Estimates only: a machine-learned model predicted what each named method would give, and no value below is a calculation or measurement. Some random noise has been added.

The ML-estimated HSE06 functional places the attachment energy (one extra neutral interstitial joining a neutral cluster, positive if bound) for Fe at an interstitial site attached to the vacancy-dopant cluster Zn2V in Si (Fd-3m) at 2.1 eV.
Using ML-estimated HSE06, we find that the interstitial trapping energy for Mn at an interstitial site attached to the Sn4V cluster in germanium (remark: all defects neutral) is about 2.0 eV.
Estimated neutral-pair binding energy for substitutional Au on the Ge site paired with Au on the Ge sublattice at nearest-neighbour distance in germanium (ML-estimated HSE06): about 0.8 eV.
With ML-estimated HSE06, the binding energy (neutral pair relative to its separate neutral parts, positive if bound) for Ge with the Hf_i defect sitting right next to Pd on a host lattice site is 2.25 eV.
For the nearest-neighbour pair of a single Pd interstitial and an extra Pd atom between lattice sites in SiGe (F-43m), the pair dissociation energy (energy needed to split the neutral pair into isolated neutral defects) expected from ML-estimated HSE06 is 1.2 eV.
The ML-estimated HSE06 interstitial trapping energy for the defect in germanium made by adding an extra Pd atom between lattice sites to a vacant site bordered by one C in substitutional positions (remark: all defects neutral) is about 3.6 eV.
Q: What is the ML-estimated HSE06 pair stabilization energy (energy saved by combining two neutral defects into a neutral complex) for the 1NN complex of a single Li interstitial with Pd on a host lattice site in silicon? A: about 1.5 eV.
The ML-estimated HSE06 result for the neutral-pair binding energy of one Sc atom in an interstitial position and Re on a host lattice site in adjacent positions in the Si lattice is 2.3 eV.
For the Au interstitial added to the SeV complex in Si, the trapping energy (energy released when the neutral cluster binds one more neutral interstitial) expected from ML-estimated HSE06 is 4.9 eV.
With the ML-estimated HSE06 functional, the pairwise binding energy for Ni on the Si sublattice and the W interstitial in adjacent positions in the SiGe, ordered as zinc blende (the real alloy is random) lattice (remark: all defects neutral) works out to 2.3 eV.
This section concerns one B atom in an interstitial position attached to a dopant-vacancy complex of composition GaV in germanium, whose attachment energy (one extra neutral interstitial joining a neutral cluster, positive if bound) in ML-estimated HSE06 is 5.73 eV.
Density functional theory with ML-estimated HSE06 puts the stepwise interstitial binding energy for the defect in Ge (Fd-3m) made by adding an interstitial Cl atom to a vacancy with four B on neighbouring lattice sites (remark: all defects neutral) at about 4.8 eV.
